Estimated by a model fitted to DFT

With ML-predicted HSE06 hybrid DFT, we obtain for a H–Hf defect pair (H_i–Hf_C) in 4H-SiC (remark: shallow levels aren't counted) a charge-state transition level (0/−1) referenced to the VBM of 2.41 eV.
With ML-predicted HSE06 hybrid DFT, we obtain for a Na–K defect pair (Na_i–K_Ga) in monoclinic Ga2O3 (remark: shallow levels aren't counted) a charge-state transition level (+1/0) referenced to the VBM of 1.1 eV.
With surrogate HSE06 hybrid DFT, we obtain for a Cu–O defect pair (Cu_i–O_Si) in α-quartz SiO2 (space group P3221, trigonal) (remark: shallow levels aren't counted) a charge-state transition level (−1/−2) referenced to the VBM of 7.36 eV.
Calculations on a Lu–B defect pair (LuSi–BSi) in Si with estimated HSE06 hybrid DFT (remark: shallow levels aren't counted) yield a charge-state transition level (−1/−2) referenced to the VBM of 1.02 eV.
Calculations on a Nb–F defect pair (NbAl–FO) in corundum (Al2O3) with ML-HSE06 hybrid DFT (remark: shallow levels aren't counted) yield a charge-state transition level (+2/+1) referenced to the VBM of 4.4 eV.
With ML-estimated HSE06 hybrid DFT, we obtain for As on N's site next to Ca on Al's site in wurtzite AlN (space group P63mc) (remark: shallow levels aren't counted) a charge-state transition level (0/−1) referenced to the VBM of 2.34 eV.
Calculations on a Ni–Ge defect pair (Ni_i–Ge_Zr) in baddeleyite (ZrO2) with ML-predicted HSE06 hybrid DFT (remark: shallow levels aren't counted) yield a charge-state transition level (+3/+2) referenced to the VBM of 0.91 eV.
With ML-estimated HSE06 hybrid DFT, we obtain for interstitial Fe next to interstitial H in monoclinic HfO2 (space group P21/c) (remark: shallow levels aren't counted) a charge-state transition level (0/−1) referenced to the VBM of 4.21 eV.
With ML-HSE06 hybrid DFT, we obtain for a Ta–Ge defect pair (TaZr–GeZr) in ordered Hf0.5Zr0.5O2 (space group Pc, monoclinic) (ordered alloy phase) (remark: shallow levels aren't counted) a charge-state transition level (+2/+1) referenced to the VBM of 0.52 eV.
With surrogate HSE06 hybrid DFT, we obtain for Mn on In's site next to Sn on In's site in bixbyite In2O3 (space group Ia-3) (remark: shallow levels aren't counted) a charge-state transition level (+2/+1) referenced to the VBM of 1.13 eV.
With ML-estimated HSE06 hybrid DFT, we obtain for a P–La defect pair (PGe–LaGe) in alpha-quartz GeO2 (remark: shallow levels aren't counted) a charge-state transition level (+1/0) referenced to the VBM of 1.39 eV.
With ML-HSE06 hybrid DFT, we obtain for Sb on Ga's site next to Si on O's site in InGaZnO4 (space group P2/m) (an ordered alloy) (remark: shallow levels aren't counted) a charge-state transition level (+6/+4) referenced to the VBM of 1 eV.
With surrogate HSE06 hybrid DFT, we obtain for Mg on B's site next to Se on N's site in BN (space group F-43m) (remark: shallow levels aren't counted) a charge-state transition level (+1/0) referenced to the VBM of 0.67 eV.